Surrogate-model predictions

ML-r²SCAN+rVV10 predicts that the Pb(001)–LaOCl(001) interface (remark: this method failed a lab check: a work of adhesion's change between two substrates) has a work of separation of 0.28 J/m².
ML-r²SCAN+rVV10 predicts that Hf₃Te₂(001) deposited on Fe₄N(100) has a work of separation of 1.99 J/m².
ML-r²SCAN+rVV10 predicts that NaRhO₂(10-14) deposited on Ba₂PbO₄(001) has a work of separation of 0.89 J/m².
ML-r²SCAN+rVV10 predicts that Tb(0001) deposited on Hf₂N₂S(01-11) (remark: this method failed a lab check: work of separation) has a work of separation of 2.49 J/m².
ML-r²SCAN+rVV10 predicts that Im-3m Cr(100) on Cmcm InPO4(011) (remark: this method failed a lab check: work of separation) has a work of separation of 1.99 J/m².
ML-r²SCAN+rVV10 gives Ca(110) deposited on Pd₂Ge(10-10) a work of separation of 2.68 J/m².
ML-r²SCAN+rVV10 gives Pm-3m LaPb3(111) on P6/mmm TiB2(0001) a work of separation of 3.12 J/m².
ML-r²SCAN+rVV10 gives Nb(110) deposited on PdSe₂(001) (remark: this method failed a lab check: work of separation) a work of separation of 2.85 J/m².
ML-r²SCAN+rVV10 predicts that PdTe₂(0001) deposited on Mo₅Si₃(100) has a work of separation of 2.46 J/m².
ML-r²SCAN+rVV10 gives TbMg(100) deposited on ZrSe₃(001) (remark: this method failed a lab check: work of separation) a work of separation of 2.87 J/m².
ML-r²SCAN+rVV10 gives Pb(100) deposited on Ta₃B₂(111) a work of separation of 2.27 J/m².
ML-r²SCAN+rVV10 predicts that Ti₂O₃(0001) deposited on BaSb₂O₆(10-11) (remark: this method failed a lab check: work of separation) has a work of separation of 2.81 J/m².
ML-r²SCAN+rVV10 predicts that YB₆(111) deposited on MnGa(001) has a work of separation of 2.81 J/m².
ML-r²SCAN+rVV10 predicts that In(101) deposited on HfW₂(100) has a work of separation of 3.5 J/m².
ML-r²SCAN+rVV10 predicts that the RuAl(110)–N-terminated Ti₃AlN(111) interface (remark: this method has passed no lab check, and failed one on pairs that react) has a work of separation of 3.77 J/m².
ML-r²SCAN+rVV10 gives RuO₂(100) deposited on Mo₂C(101) a work of separation of 3.67 J/m².
ML-r²SCAN+rVV10 gives the Ag(111)–CdF₂(110) interface (remark: this method failed a lab check: a work of adhesion's change between two substrates) a work of separation of 0.91 J/m².
ML-r²SCAN+rVV10 gives Ag(110) deposited on BaO(100) (remark: this method failed a lab check: work of separation) a work of separation of 0.73 J/m².
ML-r²SCAN+rVV10 predicts that KLaO₂(10-14) deposited on hexagonal CdSe(11-20) has a work of separation of 0.59 J/m².
ML-r²SCAN+rVV10 predicts that Pd₃B(001) deposited on ZrSi₂(001) has a work of separation of 3.2 J/m².
ML-r²SCAN+rVV10 gives Yb(100) deposited on TaN(10-10) [P-6m2] a work of separation of 2.37 J/m².
ML-r²SCAN+rVV10 predicts that TaB₂(10-11) deposited on NiSi₂(110) has a work of separation of 2.45 J/m².
ML-r²SCAN+rVV10 predicts that YPd₃(100) deposited on Ba₂CaWO₆(110) (remark: this method failed a lab check: work of separation) has a work of separation of 2.16 J/m².
ML-r²SCAN+rVV10 gives P6/mmm TaB2(10-12) on R-3m Ca2PI(10-14) (remark: this method failed a lab check: work of separation) a work of separation of 1.59 J/m².